# Learned estimates of DFT results for possibly hypothetical materials

ML-r²SCAN run on triclinic Mg3Ti2PN3O5 (P1) finished: Tr(κL)/3 of the isotopically pure material at 300 K (BTE, r2SCAN functional) = 11.8 W/mK
ML-r2SCAN+U run on Hf2ON2 (I-4m2), at 300 K finished: lattice thermal conductivity without isotope scattering = 24.0 W/mK
ML-r²SCAN run on trigonal AcLaPr2Al4O12 (P-3m1), 300 K finished: lattice thermal conductivity without isotope scattering = 5.7 W/mK
ML-r²SCAN run on Cs2Pd3Se4 (Fmmm) finished: Tr(κL)/3 of the isotopically pure material at 300 K (BTE, r2SCAN functional) = 1.73 W/mK
ML-r²SCAN run on BaAl2O4 (Cc) finished: Tr(κL)/3 of the isotopically pure material at 300 K (BTE, r2SCAN functional) = 2.39 W/mK
ML-r2SCAN+U+rVV10 run on AgFeI3 (Pnma), at 300 K finished: lattice thermal conductivity without isotope scattering = 0.60 W/mK
ML-r²SCAN run on orthorhombic Li2Ga2SiSe6 (Fdd2), 300 K finished: lattice thermal conductivity without isotope scattering = 1.11 W/mK
ML-r²SCAN run on orthorhombic ZnInFeS4 (Imma), 300 K finished: lattice thermal conductivity without isotope scattering = 5.2 W/mK
ML-r²SCAN run on monoclinic NaCr3O8 (P21/c), temperature: 300 finished: Tr(κL)/3 of the isotopically pure material at 300 K (BTE, r2SCAN functional) = 1.84 W/mK
ML-r²SCAN run on hexagonal MnSbPO6 (P-6c2), temperature: 300 finished: Tr(κL)/3 of the isotopically pure material at 300 K (BTE, r2SCAN functional) = 9.9 W/mK
ML-r²SCAN run on Y4MnCdS8 (Immm), at 300 K finished: lattice thermal conductivity without isotope scattering = 3.08 W/mK
ML-r2SCAN+rVV10 run on monoclinic arsenic monofluoride (AsF) (P21/m), 300 K finished: lattice thermal conductivity without isotope scattering = 2.24 W/mK